Machine-learning estimates, not calculations

* A-type La2O3, Hf replacing a La atom paired with an In_La substitution: ML-predicted HSE06 (remark: shallow levels aren't counted) (+1/-1) level measured from the valence band maximum 4.56 eV
* C (Fd-3m), 1NN complex of O occupying one C site with an extra F atom between lattice sites: surrogate HSE06 (remark: shallow levels aren't counted) transition level above valence band (0/-1) 3.66 eV
* h-BN (P63/mmc), K replacing a B atom beside substitutional B on the N sublattice: ML-predicted HSE06 (remark: shallow levels aren't counted) transition level above valence band (-1/-2) 4.46 eV
* diamond cubic Si (Fd-3m), Ag_Si-Bi_Si pair: ML-estimated HSE06 (remark: shallow levels aren't counted) transition level for 0/-1 relative to the VBM 0.74 eV
* wurtzite AlN (P63mc), B on the Al sublattice as a nearest neighbour of Fe occupying one Al site: estimated HSE06 (remark: shallow levels aren't counted) thermodynamic charge transition level (+1/0) from the valence band 0.71 eV
* baddeleyite (ZrO2), W_Zr substitutional defect adjacent to one N atom in an interstitial position: surrogate HSE06 (remark: shallow levels aren't counted) -1/-2 level relative to the VBM 4.22 eV
* zinc-blende SiGe (F-43m), O at an interstitial site directly beside a single Ru atom replacing Ge, an ordered alloy: surrogate HSE06 (remark: shallow levels aren't counted) transition level above valence band (+1/0) 0.54 eV
* rhombohedral LaAlO3, Sn at a site normally held by La paired with a single Zn atom replacing La at nearest-neighbour distance: ML-HSE06 (remark: shallow levels aren't counted) ε(0/-2) above the valence band maximum 3.94 eV
* crystalline InGaZnO4, with Ga and Zn ordered in rows, Sn_Ga-Sn_Zn complex: estimated HSE06 (remark: shallow levels aren't counted) position of the +3/+2 level above the VBM 2.7 eV
* 4H-SiC, Nb_Si-Na_i complex: ML-estimated HSE06 (remark: shallow levels aren't counted) position of the +1/0 level above the VBM 1.99 eV
* zinc-blende ZnS, Nb on Zn's site next to Re on Zn's site: ML-HSE06 (remark: shallow levels aren't counted) ε(+3/+2) − E_V 0.23 eV
* α-quartz SiO2 (P3221), N_O-Y_Si complex: ML-predicted HSE06 (remark: shallow levels aren't counted) transition level for +1/0 relative to the VBM 1.99 eV
* zinc-blende GaAs (F-43m), missing gallium atom next to an extra, interstitial fluorine atom: estimated HSE06 (remark: shallow levels aren't counted) transition level for 0/-1 relative to the VBM 0.54 eV
* α-Al2O3, nearest-neighbour configuration of an extra O atom between lattice sites and one Fe atom in place of a host Al atom: ML-HSE06 (remark: shallow levels aren't counted) transition level above valence band (-1/-2) 4.14 eV
* rutile TiO2 (P42/mnm), C at an O site paired with substitutional Sc on the Ti sublattice: surrogate HSE06 (remark: shallow levels aren't counted) transition level above valence band (-2/-3) 2.76 eV
* quartz-type GeO2, nearest-neighbor pair of an extra, interstitial H atom and a Sn_Ge substitution: ML-predicted HSE06 (remark: shallow levels aren't counted) (+1/-1) level measured from the valence band maximum 4.38 eV
* β-Si3N4 (P63/m), P occupying one Si site next to the Mn interstitial: ML-HSE06 (remark: shallow levels aren't counted) +1/0 level, VBM-referenced 2.95 eV
* 2H-MoS2 (P63/mmc), complex of a Se_S substitution and Sr replacing a Mo atom: ML-predicted HSE06 (remark: shallow levels aren't counted) -1/-2 level, VBM-referenced 0.74 eV
* zircon-type HfSiO4, substitutional O on the Si site paired with the Na_i defect at nearest-neighbour distance: ML-HSE06 (remark: shallow levels aren't counted) 0/-1 thermodynamic level (from VBM) 3.9 eV
* bixbyite In2O3 (Ia-3), 1NN complex of a single Ca atom replacing In with the Zn_In substitutional defect: ML-predicted HSE06 (remark: shallow levels aren't counted) 0/-1 level, VBM-referenced 1.35 eV
* bulk 2H-WSe2, V_W vacancy next to interstitial Cu: ML-estimated HSE06 (remark: shallow levels aren't counted) ε(-1/-2) above the valence band maximum 0.98 eV
* bixbyite Y2O3, complex of Be occupying one Y site and F at a site normally held by O at nearest-neighbour separation: estimated HSE06 (remark: shallow levels aren't counted) location of ε(+2/+1) above the valence band edge 0.83 eV
* wurtzite GaN, single Sr atom replacing Ga as a nearest neighbour of the Al-on-Ga substitution: surrogate HSE06 (remark: shallow levels aren't counted) ε(0/-1) − E_V 0.69 eV
* baddeleyite-type HfO2, substitutional S on the O site as a nearest neighbour of an extra Fe atom between lattice sites: estimated HSE06 (remark: shallow levels aren't counted) transition level above valence band (+4/+3) 1.41 eV
* orthorhombic Si2N2O, magnesium replacing a silicon atom beside boron at a silicon site: ML-predicted HSE06 (remark: shallow levels aren't counted) transition level for 0/-1 relative to the VBM 1.45 eV
* HfZrO4 (Pc), one Si atom in place of a host Hf atom adjacent to the Ga-on-O substitution, an ordered alloy: estimated HSE06 (remark: shallow levels aren't counted) +1/0 ionization level above the VBM 3.26 eV
* wurtzite BeO, single Mg atom replacing Be directly beside substitutional Ga on the O site: estimated HSE06 (remark: shallow levels aren't counted) +1/0 ionization level above the VBM 3.93 eV
* β-Ga2O3, substitutional Ti on the Ga site adjacent to an interstitial Ga atom: ML-predicted HSE06 (remark: shallow levels aren't counted) transition level above valence band (+4/+3) 2.2 eV
* ZB InP, Ag_In-Ti_In complex: ML-HSE06 (remark: shallow levels aren't counted) ε(0/-1) above the valence band maximum 0.29 eV
* ZrSiO4 (I41/amd), As_Zr substitution next to a Be interstitial: surrogate HSE06 (remark: shallow levels aren't counted) location of ε(+1/-1) above the valence band edge 4.69 eV
* rutile SnO2, S_O substitution beside calcium in place of one tin atom: ML-HSE06 (remark: shallow levels aren't counted) transition level above valence band (0/-2) 2.26 eV
* cubic Sc2O3 (Ia-3), F on O's site next to Sr on Sc's site: surrogate HSE06 (remark: shallow levels aren't counted) (-1/-2) level measured from the valence band maximum 5.57 eV